Estimated by a model fitted to DFT

## β-Ga2O3 in C2/m, Hf on Ga's site next to Mo on Ga's site
ML-HSE06 hybrid DFT results
binding energy (positive if they attract) (Hf_Ga(+1) + Mo_Ga(0) → Hf_Ga–Mo_Ga(+1)): 0.07 eV

## α-Al2O3 in R-3c, Cl on O's site next to Ge on Al's site
ML-predicted HSE06 hybrid DFT results
binding energy (positive if they attract) (Cl_O(+1) + Ge_Al(+1) → Cl_O–Ge_Al(+2)): -0.36 eV

## monoclinic ZrO2 in P21/c, vacancy of Zr next to interstitial Li
surrogate HSE06 hybrid DFT results
binding energy (positive if they attract) (v_Zr(0) + Li_i(+1) → v_Zr–Li_i(+1)): 1.72 eV

## zincblende SiGe, oxygen in an interstitial position paired with copper in an interstitial position, long-range-ordered alloy
ML-HSE06 hybrid DFT results
binding energy (positive if they attract) (Cu_i(+1) + O_i(0) → Cu_i–O_i(+1)): 0.33 eV

## IGZO in P2/m, No. 10, manganese in an interstitial position paired with an aluminum atom occupying a gallium lattice site, long-range-ordered alloy
ML-HSE06 hybrid DFT results
binding energy (positive if they attract) (Al_Ga(0) + Mn_i(+1) → Al_Ga–Mn_i(+1)): 0.09 eV

## zincblende zinc telluride, nitrogen atom occupying a tellurium lattice site paired with an iodine atom occupying a tellurium lattice site
ML-estimated HSE06 hybrid DFT results
binding energy (positive if they attract) (Fermi level at mid-gap): 0.45 eV

## bixbyite indium(III) oxide in Ia3̄, No. 206, lithium in an interstitial position paired with a tungsten atom occupying an indium lattice site
ML-HSE06 hybrid DFT results
binding energy (positive if they attract) (Fermi level at the host's own trapped hole's level): -0.97 eV

## tetragonal stannous oxide, migration of the S_{O}–v_{O} pair, charge state 0
surrogate r2SCAN meta-GGA results
migration barrier: 2.51 eV

## cubic scandia in Ia3̄, No. 206, zirconium atom occupying a scandium lattice site paired with a gallium atom occupying an oxygen lattice site
ML-HSE06 hybrid DFT results
binding energy (positive if they attract) (between neutral defects): 2.65 eV

## wurtzite zinc(II) oxide in P6₃mc, No. 186, iron atom occupying a zinc lattice site paired with a copper atom occupying a zinc lattice site
ML-HSE06 hybrid DFT results
binding energy (positive if they attract) (Cu_Zn(0) + Fe_Zn(+1) → Cu_Zn–Fe_Zn(+1)): 0.24 eV

## wurtzite GaN in P63mc, Ag on Ga's site next to Zn on Ga's site
ML-HSE06 hybrid DFT results
binding energy (positive if they attract) (Ag_Ga(-2) + Zn_Ga(-1) → Ag_Ga–Zn_Ga(-3)): -0.91 eV

## cubic cerium dioxide, titanium atom occupying a cerium lattice site paired with a magnesium atom occupying a cerium lattice site
ML-predicted HSE06 hybrid DFT results
binding energy (positive if they attract) (Mg_Ce(-2) + Ti_Ce(0) → Mg_Ce–Ti_Ce(-2)): 0.4 eV

## diamond-cubic Ge in Fd-3m, Si on Ge's site next to Te on Ge's site
ML-predicted HSE06 hybrid DFT results
binding energy (positive if they attract) (between neutral defects): -0.08 eV

## zincblende gallium(III) arsenide in F4̄3m, No. 216, lithium in an interstitial position paired with carbon in an interstitial position
ML-estimated HSE06 hybrid DFT results
binding energy (positive if they attract) (C_i(-1) + Li_i(+1) + e⁻ → C_i–Li_i(-1)): 0.85 eV

## monoclinic hafnia, oxygen self-interstitial paired with a sodium atom occupying a hafnium lattice site
ML-HSE06 hybrid DFT results
binding energy (positive if they attract) (Na_Hf(-3) + O_i(-2) → Na_Hf–O_i(-5)): -0.66 eV

## fluorite-type nickel disilicide, migration of the Mn_{Si}–v_{Si} pair
surrogate r2SCAN meta-GGA results
migration barrier: 1.85 eV

## C-type yttria, cobalt in an interstitial position paired with a magnesium atom occupying an yttrium lattice site
ML-HSE06 hybrid DFT results
binding energy (positive if they attract) (between neutral defects): 4.05 eV

## boron nitride in F4̄3m, No. 216, missing nitrogen atom paired with an yttrium atom occupying a boron lattice site
ML-HSE06 hybrid DFT results
binding energy (positive if they attract) (Y_B(0) + v_N(+3) → Y_B–v_N(+3)): 3.54 eV

## zincblende boron arsenide, diffusion of interstitial nitrogen, charge state -3
ML-predicted HSE06 hybrid DFT results
migration barrier: 1.86 eV

## disilicon dinitride oxide in Cmc2₁, No. 36, rhenium atom occupying a silicon lattice site paired with an aluminum atom occupying a silicon lattice site
ML-HSE06 hybrid DFT results
remark: shallow levels aren't counted
transition level above valence band (+1/0): 1.64 eV

## wurtzite AlN in P63mc, Mn on Al's site next to Ti on Al's site
ML-estimated HSE06 hybrid DFT results
binding energy (positive if they attract) (between neutral defects): 2.04 eV

## zircon-type hafnium orthosilicate, yttrium atom occupying a hafnium lattice site paired with a copper atom occupying a silicon lattice site
estimated HSE06 hybrid DFT results
binding energy (positive if they attract) (Cu_Si(-2) + Y_Hf(-1) → Cu_Si–Y_Hf(-3)): -0.5 eV

## 4H-silicon carbide, nitrogen in an interstitial position paired with iron in an interstitial position
surrogate HSE06 hybrid DFT results
binding energy (positive if they attract) (Fermi level at mid-gap): 1.58 eV

## HfZrO4 in Pc, P on Zr's site next to Si on Hf's site, an ordered alloy
surrogate HSE06 hybrid DFT results
binding energy (positive if they attract) (P_Zr(+1) + Si_Hf(0) → P_Zr–Si_Hf(+1)): 0.91 eV